A fitted model's guesses for real and hypothetical materials (not calculations).

Calculations on Li6TaSe4Br3 in R3 with ML-hybrid DFT (HSE06) yield a predicted band gap of 3.62 eV.

With an ML model of an optimally tuned hybrid with spin-orbit coupling, we obtain for Sr<sub>5</sub>In<sub>2</sub>As<sub>6</sub> in #55 a predicted band gap of 0.87 eV.

With ML-hybrid DFT (HSE06), we obtain for SrLa<sub>2</sub>CoO<sub>6</sub> in #4 a predicted band gap of 2.74 eV.

With ML-hybrid DFT (HSE06), we obtain for K2NaYH6 in Fm-3m a predicted band gap of 4.01 eV.

With ML-hybrid DFT (HSE06), we obtain for ScGa<sub>3</sub>Al in #12 a predicted band gap of 0.00 eV.

With ML-hybrid DFT (HSE06), we obtain for Cs2ReI5Br in I4mm a predicted band gap of 2.11 eV.

With ML-hybrid DFT (HSE06), we obtain for BaCaPtO3 in C2/m a predicted band gap of 2.01 eV.

With ML-GW (G0W0@r2SCAN), we obtain for LiCa2AlAs2Te in P63 a predicted band gap of 2.54 eV.

With ML-hybrid DFT (HSE06), we obtain for LaMg2MnH8 in P-3m1 a predicted band gap of 2.19 eV.

Calculations on Y<sub>5</sub>Mo<sub>2</sub>BCl<sub>12</sub> in #2 with ML-hybrid DFT (HSE06) yield a predicted band gap of 1.51 eV.

Calculations on TiMo3RuO13 in Fdd2 with ML-hybrid DFT (HSE06) yield a predicted band gap of 1.92 eV.

Calculations on AgCd<sub>2</sub>BO<sub>4</sub> in #121 with an ML model of an optimally tuned hybrid with spin-orbit coupling yield a predicted band gap of 1.81 eV.

Calculations on RbHTeOF<sub>4</sub> in #15 with ML-hybrid DFT (HSE06) yield a predicted band gap of 6.69 eV.

With ML-DD-RSH-CAM with spin-orbit coupling, we obtain for Nb<sub>2</sub>PbS<sub>2</sub>F<sub>8</sub> in #53 a predicted band gap of 4.25 eV.

Calculations on Cs<sub>2</sub>Y<sub>2</sub>Ti<sub>3</sub>O<sub>10</sub> in #14 with ML-hybrid DFT (HSE06) yield a predicted band gap of 3.93 eV.

Calculations on LiMg<sub>2</sub>CdInSe<sub>5</sub> in #4 with ML-hybrid DFT (HSE06) yield a predicted band gap of 2.68 eV.

With ML-hybrid DFT (HSE06), we obtain for Ba<sub>2</sub>MgHfSe<sub>5</sub> in #36 a predicted band gap of 1.63 eV.

Calculations on Ga<sub>2</sub>HfF<sub>6</sub> in #164 with ML-HSE06+D3 yield a predicted band gap of 2.38 eV.

With ML-hybrid DFT (HSE06), we obtain for Na<sub>3</sub>Li<sub>3</sub>Si<sub>2</sub>GeF<sub>18</sub> in #160 a predicted band gap of 8.73 eV.

Calculations on Fe<sub>2</sub>RhBr<sub>4</sub>Cl<sub>4</sub> in #156 with ML-hybrid DFT (HSE06) yield a predicted band gap of 1.76 eV.

Calculations on SiLaBiO6 in P312 with ML-hybrid DFT (HSE06) yield a predicted band gap of 3.39 eV.

Calculations on CsLi2VSe4 in Ama2 with ML-hybrid DFT (HSE06) yield a predicted band gap of 2.08 eV.

Calculations on V<sub>8</sub>CoCu<sub>2</sub>SiS<sub>16</sub> in #115 with ML-hybrid DFT (HSE06) yield a predicted band gap of 0.87 eV.

Calculations on LaSc3Cu4Au4 in C2/m with ML-hybrid DFT (HSE06) yield a predicted band gap of 0.00 eV.

With ML-hybrid DFT (HSE06), we obtain for K<sub>2</sub>Ag<sub>2</sub>ZrS<sub>4</sub> in #12 a predicted band gap of 1.20 eV.

With ML-hybrid DFT (HSE06), we obtain for In<sub>8</sub>NiSn<sub>3</sub>Te<sub>12</sub> in #83 a predicted band gap of 0.09 eV.

With ML-hybrid DFT (HSE06), we obtain for RbFeC<sub>4</sub>O<sub>4</sub> in #15 a predicted band gap of 3.52 eV.

Calculations on O<sub>2</sub>InBi in #187 with ML-hybrid DFT (HSE06) yield a predicted band gap of 0.00 eV.

With ML-hybrid DFT (HSE06), we obtain for C<sub>26</sub>H<sub>28</sub>CoF<sub>4</sub>O<sub>12</sub> in #2 a predicted band gap of 3.70 eV.

With ML-hybrid DFT (HSE06), we obtain for Mn<sub>3</sub>Tl<sub>3</sub>In<sub>2</sub>I<sub>15</sub> in #9 a predicted band gap of 2.03 eV.

With ML-hybrid DFT (HSE06), we obtain for Fr<sub>2</sub>NaYbCl<sub>6</sub> in #225 a predicted band gap of 3.62 eV.

Calculations on K3RbBeIn4Ga2Br12 in P-1 with ML-hybrid DFT (HSE06) yield a predicted band gap of 2.96 eV.